{"formula": "C24H28Ga2N16O2Sr", "sg": "P-1, #2", "xc": "ML-r²SCAN+rVV10", "elastic stiffness constant C33 [GPa]": 27}
{"formula": "Co1 Ir1 Mn1 Rh4 Ru1", "sg": "Cmmm, #65", "xc": "ML-r2SCAN", "elastic stiffness constant C33 [GPa]": 396}
{"formula": "chromium nickel oxide Cr5Ni5O12", "sg": "P4/mmm, #123", "xc": "ML-r2SCAN", "elastic stiffness constant C33 [GPa]": 297}
{"formula": "intermetallic SrSc5In3", "sg": "P63/mcm, #193", "xc": "ML-r2SCAN", "elastic stiffness constant C33 [GPa]": 109}
{"formula": "intermetallic Mg2Ni", "sg": "C2/m, #12", "xc": "ML-r2SCAN", "elastic stiffness constant C33 [GPa]": 109}
{"formula": "Lu6MoGe2", "sg": "P-62m", "xc": "ML-r²SCAN+rVV10", "elastic stiffness constant C33 [GPa]": 114}
{"formula": "Cs4SmIn7Sb2S17", "sg": "P21/c", "xc": "ML-r²SCAN+rVV10", "elastic stiffness constant C33 [GPa]": 53}
{"formula": "lithium yttrium copper selenide LiY2CuSe4", "sg": "P2/m, #10", "xc": "ML-r2SCAN", "elastic stiffness constant C33 [GPa]": 92}
{"formula": "W3P2", "sg": "I4/mmm", "xc": "ML-r²SCAN+rVV10", "elastic stiffness constant C33 [GPa]": 340}
{"formula": "intermetallic La5In4Pt", "sg": "P4/mmm, #123", "xc": "ML-r2SCAN", "elastic stiffness constant C33 [GPa]": 68}
{"formula": "Fe5 Mo4 S1", "sg": "P4/mmm, #123", "xc": "ML-r2SCAN", "elastic stiffness constant C33 [GPa]": 275}
{"formula": "Al6 Ni1 S8 Se4 Zn2", "sg": "P-1, #2", "xc": "ML-r²SCAN+rVV10 and r²SCAN", "elastic stiffness constant C33 [GPa]": 76}